Machine-learning estimates for real and hypothetical materials (not calculations):

1. carbon (P6_3/mmc), dilute Mg solute: ML-r2SCAN+rVV10 solution enthalpy referenced to the pure solute element 6.45 eV
2. Ho2W3O12 (R-3c): ML-HSE06 electronic contribution to the dielectric constant 2.66
3. Ti3SiC2 on Si(001), with segregated Zn: ML-r²SCAN specific interfacial energy 0.74 J m-2
4. BaCaAg2Zn2 (P-3m1): ML-r²SCAN E_form -0.26 eV per atom
5. FeSi3 (Pbam): ML-r²SCAN modulus of elasticity in shear 117 GPa
6. rubidium antimonide (P2/m): ML-r2SCAN+rVV10 (remark: without LO-TO splitting) highest Γ-point phonon frequency 111 1/cm
7. CaBi3B4 (C222): ML-r2SCAN+rVV10 unscreened plasma frequency 4.29 eV
8. non-crystalline Sc0.66Si0.34O1.364N0.204: ML-r²SCAN (remark: a learned potential made the glass) predicted energy gap including band tails 3.49 eV